Machine-learning estimates, not calculations

Crystal; Theory; Work of separation [J/m^2]
CuBr(111)A on Ag3AsS4(010); ML-r²SCAN+rVV10; 0.6
InSe(0001) (P-6m2) on cubic GeTe(110); ML-r²SCAN+rVV10; 0.25
NbSe2(0001) on LaTe(100); ML-r²SCAN+rVV10; 1.56
In(001) on Sn(101); ML-r²SCAN+rVV10; 0.97